Machine-learning estimates for possibly hypothetical materials (not calculations)

Crystal; Space group; Functional; Vibrational free energy (600 K) [meV/atom]
SrFe2P2; I4/mmm, no. 139; ML-r2SCAN meta-GGA; -122
YAuOSe; Cmme, no. 67; ML-r2SCAN meta-GGA; -158
BaS2F10; C2/c, no. 15; ML-r2SCAN+rVV10; -90
cesium hexafluorovanadate(V); P-31c, no. 163; ML-r2SCAN meta-GGA; -123
Pb3TiO5; P1; ML-r2SCAN meta-GGA; -125
TaZn2Co; Ibam; ML-r2SCAN meta-GGA; -158
Rb2SrZn2S4; C2/m, no. 12; ML-r2SCAN+rVV10; -176
Tl2CrF5; P-1, no. 2; ML-r2SCAN+U+rVV10; -153
Ag6SbO12; R-3; ML-r2SCAN meta-GGA; -69
PbH2C4O4; C2/c, no. 15; ML-r2SCAN meta-GGA; 54
HfTiS6; Pm; ML-r2SCAN+rVV10; -103
Cs6K3Ag4Au8F36; Pmm2; ML-r2SCAN meta-GGA; -156
Sr2PtPdO6; P4/mmm, no. 123; ML-r2SCAN+U; -84
calcium metaplumbate; R-3, no. 148; ML-r2SCAN meta-GGA; -73
IrSb2; P21/c; ML-r2SCAN+rVV10; -165
Mn8Te3SeO4; I-42d, no. 122; ML-r2SCAN meta-GGA; -146
Sc2Al6Ge8Se7O21; P222, no. 16; ML-r2SCAN meta-GGA; -44
Cs2RbMn(BF)6; P2_1/c, no. 14; ML-r2SCAN meta-GGA; -67
Rb2SnTe2S; Cmc2_1, no. 36; ML-r2SCAN+rVV10; -251
ordered InSb0.75P0.25; P-43m, no. 215; ML-r2SCAN+rVV10; -203
CsRbGa2S4; C2/c; ML-r2SCAN+rVV10; -172
Ag2GeTe2Se; Cmc21; ML-r2SCAN+rVV10; -241
Ag2CaPbO4; I-4, no. 82; ML-r2SCAN meta-GGA; -138
scandium zirconate; P1, no. 1; ML-r2SCAN meta-GGA; -36